Estimates, from a fitted model

For each compound: ML-estimated fundamental band gap [eV]; ML-estimated total thermal conductivity [W/(m K)]
SrGe0.3Zr0.7O3 | 5.05, 3.26
Sr$_2$TiAl$_3$AsO$_{11}$ | 4.19, 1.67
BaLi$_2$Si$_{0.1}$Ge$_{0.9}$S$_4$ | 3.65, 1.93
KHgI$_2$Cl$_5$ | 2.66, 0.426
BaIn$_6$O$_{10}$ | 3.29, 4.10
CaReH$_9$ | 3.81, 2.55
Pd(MoO4)2 | 1.88, 3.80
Rb$_4$BaSn$_3$I$_{12}$ | 1.73, 0.303
Sr$_6$Gd$_2$Ti$_4$O$_{17}$ | 3.68, 2.26
Hg0.95Ba0.05TiO3 | 3.09, 1.89
Na2PdC4N4 | 3.66, 2.29
Mg2W3O8 (space group P63mc) | 1.69, 7.5
Y$_4$TiSe$_4$S$_4$ | 0.41, 0.97
F$_{0.98}$Br$_{0.02}$ | 4.68, 1.81
Cd2Al2Se5 | 2.56, 1.73
RbNb$_{0.85}$As$_{0.15}$Se$_2$O$_7$ | 3.72, 1.31